{"compound": "amorphous SiO₂/HfO₂ gate stack with 75% Eu–25% La oxide dipole layer", "method": "ML-r²SCAN", "remark": "a learned potential made the glass; this method failed a lab check; the HfO2 is largely crystalline", "Vth shift [V]": -0.465}
{"compound": "Ga₂Ir₂LaB", "space_group": "#123", "method": "ML-r²SCAN", "estimated band gap Eg [eV]": 0.00}
{"compound": "BaO", "space_group": "#186", "system": "Baᵢ diffusion, ion charge: 2, path: the easiest", "method": "ML-r²SCAN on a learned potential's paths", "diffusion barrier [eV]": 0.34}
{"compound": "YRuO4", "space_group": "P21/c", "system": "O migration by the vacancy mechanism, charge: -2, path: the easiest", "method": "ML-HSE06 on a learned potential's paths", "diffusion barrier [eV]": 0.66}
{"compound": "ScNi₂Ga/AlN(0001) contact", "method": "ML-r²SCAN with HSE06 band edges", "remark": "this method failed a lab check", "Ec − EF at the interface [eV]": 2.72}
{"compound": "HgRh", "space_group": "#123", "system": "(211) surface", "method": "ML-r²SCAN", "E_surf [J m-2]": 1.10}
{"compound": "Ga₄GeSiTe₂", "space_group": "#82", "method": "ML-r²SCAN+rVV10", "B0 [GPa]": 57}
{"compound": "junction between β-Al₀.₇₅In₀.₂₅GaO₃ and β-Al₁.₂₅Ga₀.₇₅O₃, strained to β-AlGaO₃ (001)", "method": "an ML model of a dielectric-dependent hybrid + SOC", "remark": "this method failed a lab check", "conduction band offset (second layer relative to the first layer) [eV]": 0.79}